Surrogate-model predictions

ML-estimated r2SCAN+rVV10 gives the rhombohedral NaYS2(0001)/monoclinic GdTaO4(010) interface a work of separation (WoS) of 0.41 J m-2.

ML-estimated r2SCAN+rVV10 predicts that B2O3(01−11) with a Sr(001) overlayer (remark: this method failed a lab check: a work of adhesion's change between two substrates) has an interfacial cleavage energy of 0.61 J m-2.

ML-estimated r2SCAN+rVV10 predicts that Fm-3m Pb(100) on P6/mmm YSi2(10-11) has a work of separation (WoS) of 0.96 J m-2.

ML-estimated r2SCAN+rVV10 gives the hexagonal La(0001)/monoclinic Cu6Sn5(001) interface a work of separation (WoS) of 2.46 J m-2.

ML-estimated r2SCAN+rVV10 predicts that the tetragonal Ni2B(101)/cubic C(100) interface (remark: this method failed a lab check: work of separation) has a work of separation (WoS) of 4.16 J m-2.

ML-estimated r2SCAN+rVV10 gives VSi-ended V3Si(001) with an Ir(001) overlayer (remark: this method has passed no lab check, and failed one on pairs that react) an interfacial cleavage energy of 6.14 J m-2.

ML-estimated r2SCAN+rVV10 predicts that the rhombohedral Y2C(10-14)/tetragonal CaWO4(001) interface (remark: this method failed a lab check: work of separation) has a work of separation (WoS) of 2.22 J m-2.

ML-estimated r2SCAN+rVV10 gives HfSi2(111) with a Pd(111) overlayer (remark: this method has passed no lab check, and failed one on pairs that react) an interfacial cleavage energy of 4.27 J m-2.

ML-estimated r2SCAN+rVV10 predicts that the cubic ZrIr3(111)/cubic LaBi(100) interface has a work of separation (WoS) of 2.42 J m-2.

ML-estimated r2SCAN+rVV10 gives the cubic LaMg3(110)/cubic YB12(110) interface a work of separation (WoS) of 3.91 J m-2.

ML-estimated r2SCAN+rVV10 predicts that MoB(110) with a W(110) overlayer (remark: this method has passed no lab check, and failed one on pairs that react) has an interfacial cleavage energy of 4.73 J m-2.

ML-estimated r2SCAN+rVV10 gives the monoclinic CuAl(001)/cubic Cr(110) interface a work of separation (WoS) of 3.33 J m-2.